{"formula": "monoclinic Sr3Ag2Ir4", "sg": "C2/m, no. 12", "xc": "ML-r²SCAN", "reflectance at 450 nm [%]": 46.6}
{"formula": "tetragonal W2In4Cr3O2", "sg": "I4/mmm, no. 139", "xc": "ML-r²SCAN", "reflectance at 450 nm [%]": 52.5}
{"formula": "DyCuIn", "sg": "P-62m", "xc": "ML-r²SCAN", "reflectance at 450 nm [%]": 49.1}
{"formula": "monoclinic Hf2RhCu6", "sg": "C2/m, no. 12", "xc": "ML-r²SCAN", "reflectance at 450 nm [%]": 51.3}
{"formula": "Hf5Ru6Ga", "sg": "Immm", "xc": "ML-r²SCAN", "reflectance at 450 nm [%]": 47.4}
{"formula": "Al2Zn4InSn3", "sg": "P-4m2", "xc": "ML-r²SCAN", "reflectance at 450 nm [%]": 81.3}
{"formula": "PdWGe", "sg": "F-43m", "xc": "ML-r²SCAN", "reflectance at 450 nm [%]": 53.1}
{"formula": "Rh3FeB2", "sg": "Pm", "xc": "ML-r²SCAN", "reflectance at 450 nm [%]": 51.0}